A fitted model's guesses (not calculations)

| crystal | symmetry | method | remark | result |
|---|---|---|---|---|
| Cd2GeAs4 (001) covered by Ta (110) | - | ML-r2SCAN+rVV10 with HSE06 band edges | this method failed a lab check | n-type barrier height 0.6 eV |
| K1 S8 V4 | I-4, #82 | ML-r2SCAN+rVV10, quasi-harmonic to first order | - | mean linear thermal expansion coefficient at room temperature from r2SCAN 16 ×10⁻⁶ K⁻¹ |
| amorphous Si77Al17Zr6 oxide | - | ML-r²SCAN | a learned potential made the glass | zero-frequency dielectric constant 4.6 |
| amorphous Ba0.73Hf0.27Ox | - | ML-r²SCAN | a learned potential made the glass | zero-frequency dielectric constant 16 |